| Formula | Symmetry | System | Method | IP [eV] |
|---|---|---|---|---|
| BaAl2F6 | C2/c | (010) surface, from the bulk band edges | ML-r2SCAN meta-GGA | 6.1 |